ML estimates (not calculations).

ML-DFT (r2SCAN) run on monoclinic FeCu2SnSbPd15(0 0 1) surface (P2/m) finished: E_vac − E_F = 4.8 eV
ML-r2SCAN with HSE06 band edges run on monoclinic palladium selenate (C2/c), N_O (remark: further charges may be stable) finished: trap level E_t − E_v (−1/0) = 2.4 eV
ML-r2SCAN+rVV10 run on amorphous Ge43In14S30Te13 (remark: a learned potential made the glass) finished: density = 4.8 g/cc
ML-DFT (r2SCAN) run on cubic iridium (Fm-3m), dilute Cu impurity finished: solution energy E_sol (elemental solute reference) = 0.5 eV
ML-DFT (r2SCAN) run on amorphous Si49La33Ta18 oxynitride with 23% N (remark: a learned potential made the glass) finished: ΔE_form = -2.7 eV atom⁻¹
ML-r2SCAN+rVV10 run on Ba2ZnPN (P21/m), (10-1) surface, from the bulk band edges finished: IP = 3.0 eV
ML-r2SCAN+rVV10 run on orthorhombic Sc5N3 (Pnma) finished: shear modulus = 93 GPa
ML-DFT (r2SCAN) run on CaYAgGe (F-43m) finished: predicted band gap = 0.0 eV
ML-r2SCANh run on monoclinic SnCdK2TeSeS2 (Cm) finished: static dielectric constant = 9
ML-DFT (r2SCAN) run on hexagonal VLaRa2O6 (P-6) (remark: without LO-TO splitting) finished: top zone-centre optical mode = 761 cm^-1
ML-r2SCAN+rVV10 run on trigonal MgCl2(0001)/cubic TiN(100) (remark: this method failed a lab check) finished: separation work = 0.3 J/m2
ML-PBE0 run on monoclinic Ga23GdGe6O48 (Pm) finished: enthalpy of formation = -1.9 eV atom⁻¹
ML-DFT (r2SCAN) run on rhenium in aluminum at 500 K finished: segregation free energy at grain boundaries (ΔF_seg) = -0.3 eV
ML-r2SCAN+rVV10 run on Ge–As–Se glass (7 at.% Ge, 36 at.% As and 57 at.% Se) (remark: a learned potential made the glass) finished: density = 4.4 g/cc
ML-r2SCAN+rVV10 run on hexagonal La(0001)/tetragonal CuAl2(110) (remark: this method failed a lab check) finished: separation work = 2.5 J/m2
ML-r2SCAN+rVV10 run on amorphous Fe62Al38 oxide (remark: a learned potential made the glass) finished: density = 4.4 g/cc
ML-r2SCAN+rVV10 run on cubic Ti2C(100)/hexagonal AlN(10-10) (remark: this method failed a lab check) finished: separation work = 2.6 J/m2
an ML model of the study of adsorption in HSE06 (starting from r2SCAN+rVV10's structures) run on Cs3LaY2S6 (C2/m), (100) surface finished: ΔE_ads(CO) at the HSE06 level = -0.3 eV
an ML model of a dielectric-dependent hybrid with spin–orbit coupling run on LaScO3/NaTaO3 on La0.5Bi0.5LuO3(001) (remark: this method failed a lab check) finished: valence band lineup (LaScO3 measured from NaTaO3) = -0.1 eV
ML-r2SCANh run on rhombohedral Y7As3Se6 (R-3) finished: enthalpy of formation = -2.1 eV atom⁻¹
ML-DFT (r2SCAN) run on tetragonal Cu2BiO4 (I41/a) finished: predicted band gap = 0.1 eV
ML-DFT (r2SCAN) run on crystalline AuLuN2 on top of a-ZrO2 (remark: a learned potential made the glass; this method failed a lab check) finished: gate electrode EWF = 4.1 eV
ML-r2SCAN with HSE06 band edges run on ZrIr2 on GaP(110) (remark: this method failed a lab check) finished: electron barrier height = 1.0 eV
ML-DFT (r2SCAN) run on hexagonal Sn2Ni12Nb3Ge2C(0001) surface (P-6m2) finished: surface energy γ = 1.5 J/m2